Crystal, Symmetry, Functional, Result
Ce1 Pb2 Rh1, #63, ML-r2SCAN meta-GGA, volume scaling exponent of the magnetic moment 0.8
O6 Pa1 Sr2 Tl3, #12, ML-r2SCAN+SOC, spin-splitting strength α in the conduction band 0.000 eV Å
Ba6 Nb1 O18 Pu1 Ru4, #194, ML-r2SCAN meta-GGA, compressional wave velocity 5.4 km/s
Ag4 Cl5 Na1, #166, ML-r2SCAN+rVV10 shifted to the HSE06 gap, predicted absorption onset relative to the band gap 1.18 eV
C4H10Cl4S2Te, P21, ML-r2SCAN+rVV10, formation energy E_f calculated with spin–orbit coupling (SOC) -0.3 eV atom⁻¹
vanadium(100) [Im-3m] on yttrium antimonide (100) [Fm-3m], -, ML-r2SCAN+rVV10, work function of V minus that of YSb -0.2 eV
Bi2 Ge2 Se5, #164, ML-r2SCAN+rVV10, predicted band gap volume deformation potential 4.4 eV
"Fm-3m Co2FeAl(100) on C2/c SrSiO3(100), fit 2", -, ML-r2SCAN+rVV10, closest atomic contact across the interface 2.0 angstrom